At the ML-r2SCAN+U level, Co1 Na4 O4 (R$\bar{3}$) (remark: without LO-TO splitting) shows a maximum zone-center phonon frequency (no LO-TO splitting) of 692 cm^-1.

At the ML-r2SCAN+rVV10 level, Au1 Bi1 O2 (P2$_1$/m) (remark: without LO-TO splitting) shows a maximum zone-center phonon frequency (no LO-TO splitting) of 629 cm^-1.